Estimated by a model fitted to DFT

estimated r2SCAN+rVV10 predicts that P21/m Ir4Si5(10-1) on Fm-3m SrF2(111) (remark: this method failed a lab check: work of separation) has a W_sep of 0.6 J/m2.

estimated r2SCAN+rVV10 predicts that cubic LaSn₃(100) grown on cubic ZrRu(100) has a W_sep of 4.13 J/m2.

estimated r2SCAN+rVV10 predicts that the Y-terminated YB₂(11−21)–Li(110) interface (remark: this method has passed no lab check, and failed one on pairs that react) has a W_sep of 1.35 J/m2.

estimated r2SCAN+rVV10 gives tetragonal Ni₃P(110) grown on cubic LuNiSb(100) (remark: this method failed a lab check: work of separation) a W_sep of 2.47 J/m2.

estimated r2SCAN+rVV10 gives γ′-Cu₃Al(001) grown on trigonal Co₂AlSi₂(0001) a W_sep of 2.64 J/m2.

estimated r2SCAN+rVV10 predicts that I4/mmm Gd2BiO2(001) on P63/mmc Ti2AlN(0001) has a W_sep of 3.2 J/m2.

estimated r2SCAN+rVV10 predicts that rhombohedral RbHoSe₂(10-11) grown on rock-salt NaH(100) has a W_sep of 0.23 J/m2.

estimated r2SCAN+rVV10 gives hexagonal TiB₂(10-12) grown on tetragonal WSi₂(101) a W_sep of 3.5 J/m2.

estimated r2SCAN+rVV10 gives monoclinic CoGe(100) grown on orthorhombic TiSi(001) a W_sep of 2.71 J/m2.

estimated r2SCAN+rVV10 gives F-43m AlAs(100) on Fm-3m SrO(100) a W_sep of 1.22 J/m2.

estimated r2SCAN+rVV10 predicts that cubic GaP(100) grown on tetragonal Cu₂HgGeS₄(001) has a W_sep of 1.31 J/m2.

estimated r2SCAN+rVV10 predicts that cubic V₃Ge(111) grown on tetragonal Co₂B(101) has a W_sep of 4.72 J/m2.